Surrogate-model predictions

- 4H-SiC, Sb_C-H_i complex: estimated HSE06 binding energy of the complex formed via Sb_C(+1) + H_i(+1) → Sb_C–H_i(+2) -0.09 eV